formula  method  remark  electron barrier height [eV]
Al(100)/Rb2SnCl6(111) contact  ML-r2SCAN+rVV10 with HSE06 band edges  this method failed a lab check  0.2
Nb3Sn(100)/GaSb(100) contact  ML-r2SCAN+rVV10 with HSE06 band edges  this method failed a lab check  0.6
Im-3m W(110) on I-43d Sc4C3(110)  ML-r2SCAN+rVV10 with HSE06 band edges  this method failed a lab check  0.7
P42/mnm IrO2(100) on Pm-3m SrTiO3(100)  ML-r2SCAN+rVV10 with HSE06 band edges  this method failed a lab check  1.1
PrMg2(111)/CsS(101) contact  ML-r2SCAN+rVV10 with HSE06 band edges  this method failed a lab check; 4f levels left out  0.6
Fm-3m Al(110) on Cm ScAl3N4(010) [wurtzite (11-20)]  ML-r2SCAN+rVV10 with HSE06 band edges  this method failed a lab check  1.9
I4/mcm Ta2Ni(101) on F-43m CdS(110)  ML-r2SCAN+rVV10 with HSE06 band edges  this method failed a lab check  0.0
P63/mmc Ti2GaN(0001) on Ibam SiSe2(010)  ML-r2SCAN+rVV10 with HSE06 band edges  this method failed a lab check  1.4